Neural-network predictions for known or invented materials

YRh2 on AlGaN2(10-10) by ML-DFT (r2SCAN) → interface energy 1.00 J/m²
Ge (110)–ZrSi interface by ML-r2SCAN with HSE06 band edges (remark: this method failed a lab check) → electron barrier 0.49 eV
Fm-3m PbS(110) on Cc Cu2GeS3(010) by ML-r2SCAN+rVV10 with HSE06 band edges → valence offset (film less substrate) 0.03 eV
W (100)/PdSe2 monolayer contact by ML-r2SCAN+rVV10 → unrelaxed work of separation 5.86 J/m²
double-layer NbMgTe5 by ML-r2SCAN+rVV10 (remark: this method failed a lab check) → work of separation 0.339 J/m²
Ge/AlAs1−xSbx (x = 0.1875) heterojunction, strained to Si (001) by ML-HSE06 + spin-orbit coupling (remark: this method failed a lab check) → hole barrier from the first layer into the second 0.85 eV
V3B2(201) slab in No. 127 by ML-DFT (r2SCAN) → work function 4.61 eV
MgGa2Al in No. 63 by ML-DFT (r2SCAN) → plasma frequency 7.51 eV